Approximate values from a learned model for materials that may not exist (not simulated directly).

Within ML-r²SCAN+U, MgZnMnF6(10-12) in P-31c is found to have a surface energy of 0.67 J/m2.
LiGdSi2N4(100) in Pca2_1 was studied in ML-DFT-r2SCAN, where its surface energy equals 1.86 J/m2.
Within ML-DFT-r2SCAN, Ba9Sn2Bi3S2N8(1-10) in P1 is found to have a surface energy of 0.46 J/m2.
Within ML-r²SCAN+rVV10, the (211) surface of Ba2SnTe2S2 in P4332 is found to have a surface energy of 0.51 J/m2.